| Formula | Symmetry | Case | Method | Close anti-site pair energy [eV] |
|---|---|---|---|---|
| Ba4BiO(AsO4)3 | Pmmn | Bi and Ba on each other's sites, charge: 0 | ML-DFT (r2SCAN) | 1.0 |
| CaK₄F₆ | R3̄c | Ca/K site exchange, charge: 0 | ML-DFT (r2SCAN) | 0.8 |
| Cs2SnTe2Se | C2/m | Se and Cs on each other's sites, charge: 0 | ML-r2SCAN+rVV10 | 2.5 |
| YAgSnTe3 | P21/m | Y and Sn on each other's sites, charge: 0 | ML-r2SCAN+rVV10 | 0.4 |
| Nb₃Ti₃Sb₂ | Pmm2 | Nb/Sb site exchange, charge: 0 | ML-DFT (r2SCAN) | 0.7 |
| Hf5GeSb3 | P63/mcm | Ge and Sb on each other's sites, charge: 0 | ML-DFT (r2SCAN) | 0.9 |
| Al₄Y₂Sr₆O₁₅ | C2 | Al/Sr site exchange, charge: 0 | ML-DFT (r2SCAN) | 3.6 |
| Li2BaZn | R3m | Zn and Li on each other's sites, charge: 0 | ML-DFT (r2SCAN) | 0.2 |
| Li₂GeS₃ | P2₁2₁2₁ | Li/Ge site exchange, charge: 0 | ML-DFT (r2SCAN) | 2.0 |
| InCs₃Sb₂ | Pnma | In/Sb site exchange, charge: 0 | ML-DFT (r2SCAN) | 1.1 |
| ZnNb₅Zr₃Si₄ | Pbam | Zn/Si site exchange, charge: 0 | ML-DFT (r2SCAN) | 0.9 |
| Al₂BeLiSb₃ | P6₃ | Be/Li site exchange, charge: 0 | ML-DFT (r2SCAN) | 0.7 |
| LiHfS2 | P-3m1 | Li and Hf on each other's sites, charge: 0 | ML-DFT (r2SCAN) | 0.9 |
| RuCuF₆ | P1̄ | Cu/Ru site exchange, charge: 0 | ML-DFT (r2SCAN) | 1.6 |
| SnPt₆Rh | P4/mmm | Pt/Rh site exchange, charge: 0 | ML-DFT (r2SCAN) | -0.1 |
| ordered HfGe₀.₅Si₁.₅ | Pmmn | Ge/Si site exchange, charge: 0 | ML-DFT (r2SCAN) | -0.1 |